# Values estimated by a neural network (not calculations)

Compound, Space group, Case, Theory, Remark, Result
AuCo14Ga14Mg3, No. 65, (221)-oriented surface, ML-r²SCAN, -, work function 4.5 eV
FeInY3N3, No. 194, (10-10)-oriented surface, an ML model of the study of adsorption in HSE06 (starting from r2SCAN's structures), -, adsorption energy of O by HSE06 -1.6 eV
amorphous 98SiO2-2Ta2O5 (mol%), -, -, ML-r²SCAN, a learned potential made the glass, predicted gap with tail states 5.0 eV
Y2AgIn2, Pmc21, (010) surface, ML-RPBE, -, adsorption energy of OH by RPBE -2.0 eV
"junction between ZnO and Ga0.875Al0.125N, pseudomorphic on GaN(0001)", -, -, ML-HSE06 + spin-orbit coupling, this method failed a lab check, hole barrier from the first layer into the second 0.2 eV
"junction between LaSc0.25Al0.75O3 and LaY0.25Lu0.75O3, pseudomorphic on KTaO3(001)", -, -, an ML model of a dielectric-dependent hybrid + spin-orbit coupling, this method failed a lab check, hole barrier from the first layer into the second -0.4 eV
Ga18Ca5O32, No. 111, -, ML-HSE06, -, predicted band gap 4.4 eV
UScSr2S6, No. 14, "neutral scandium monovacancy (V(Sc)), at the Sc-rich extreme", ML-r²SCAN, -, defect formation energy 8.2 eV
calcium gallate, No. 33, "substitutional ytterbium on the calcium site (Yb(Ca)), in the growth environment that most promotes this defect", ML-r2SCAN with HSE06 band edges, further charges may be stable, formation energy with Fermi level in mid gap -0.6 eV
amorphous As53S15Se32, -, -, ML-r2SCAN+rVV10, a learned potential made the glass, density 4.2 g/cm³
Ti2Sr3O7, No. 42, -, ML-r²SCAN, -, mean lattice thermal conductivity with one isotope of each element at 300 K by the Boltzmann equation in r2SCAN 4 W/(m K)
ScAl4P2, P42/mnm, -, ML-r²SCAN, -, phonon-limited resistivity at 300 K 30 μΩ cm